- triclinic NiO6V2: ML-r²SCAN+U, with HSE06's ε∞ static dielectric constant κ 15
- Ac2Si2S7 [P21/c]: ML-r²SCAN and r²SCAN+rVV10 static dielectric constant κ 12
- Al2AsCuSe2 [I-4m2]: ML-r²SCAN static dielectric constant κ 9
- Al5Ca2F19 [P21/m]: ML-r²SCAN static dielectric constant κ 7
- DyZrO3Cl [P-1]: ML-r²SCAN static dielectric constant κ 14
- OSn2Te [P21/m]: ML-r²SCAN and r²SCAN+rVV10 static dielectric constant κ 42
- B6BrFr3H12S4 [P63mc]: ML-r²SCAN static dielectric constant κ 5.9
- AlLi3Mg3P4 [F-43m]: ML-r²SCAN static dielectric constant κ 11
- CdHfO3 [Pna21]: ML-r²SCANh static dielectric constant κ 32
- CsO5SeV [P212121]: ML-r²SCAN+U and HSE06 static dielectric constant κ 7
- Y2O2S [P63/mmc]: ML-r²SCAN static dielectric constant κ 13
- GaKO2 [R-3m]: ML-r²SCAN static dielectric constant κ 12
- KNa2O4P [P-1]: ML-HSE06 static dielectric constant κ 7
- ordered Cs0.5K0.5C [Pnma]: ML-r²SCAN static dielectric constant κ 7
- FeMoO4V [C2/m]: ML-r²SCAN+U and HSE06 static dielectric constant κ 14
- Ba2O16Ti7 [R-3]: ML-r²SCAN static dielectric constant κ 78